{"formula": "ordered Mg₀.₅Cd₀.₅SiP₂", "sg": "P222₁", "xc": "ML-HSE06", "cell volume per atom [A^3/atom]": 21.3}
{"formula": "Cs₂Na₄O₁₅U₂W₂", "sg": "P1̄", "xc": "ML-r²SCAN shifted to the HSE06 gap", "Abbe no.": 29.6}
{"formula": "AsPSnZn", "sg": "I2₁2₁2₁", "case": "point defect Li_Zn, at the allowed chemical potentials that minimize its formation energy", "xc": "ML-r²SCAN with HSE06 band edges", "remark": "further charges may be stable", "defect formation energy of the 0 charge state for EF at the valence band edge [eV]": 0.94}
{"formula": "C₃Ga₅Mg₃N₃", "sg": "P1", "xc": "ML-r²SCAN", "sub-bandgap reflectance": 0.197}
{"formula": "Ru₂S₃Se", "sg": "I23", "xc": "ML-r²SCAN", "total integrated IR intensity [km/mol]": 1835}
{"formula": "lanthanum palladium antimonide La₂Pd₁₂Sb₇", "sg": "P3̄", "xc": "ML-r²SCAN", "minimum plasma frequency [eV]": 2.21}
{"formula": "S₂SbY₅", "sg": "I4/mcm", "xc": "ML-r²SCAN", "estimated band-gap energy (incl. SOC) [eV]": 0.01}
{"formula": "AsO₅Sb", "sg": "Pnma", "xc": "ML-r²SCAN shifted to the HSE06 gap", "n∞": 1.75}